A fitted model's guesses for materials that may not exist (not first-principles results):

ZrNb$_{2}$SiO$_{5}$ [R3m]
functional: ML-r²SCAN
shear elastic modulus: 96 GPa

TaFe4P2 [P42/mnm]
functional: ML-r²SCAN
shear elastic modulus: 72 GPa

In$_{4}$Ga$_{2}$Ag$_{2}$Pd$_{3}$Rh$_{4}$ [C2/c]
functional: ML-r²SCAN
shear elastic modulus: 43.5 GPa

BaIn$_{2}$TiF$_{8}$ [P2/m]
functional: ML-r2SCAN+U
shear elastic modulus: 11.3 GPa